Machine-learning estimates, not calculations

| crystal | functional | remark | ideal work of separation (W_sep) [J/m^2] |
|---|---|---|---|
| Sn(100) [I4₁/amd]/PrSF(001) [P4/nmm] interface | ML-r²SCAN+rVV10 | this method failed a lab check: work of separation | 0.6 |
| Ni₂Si(100) [Pnma]/CuGaS₂(110) [I-42d] interface | ML-r²SCAN+rVV10 | this method failed a lab check: work of separation | 1.6 |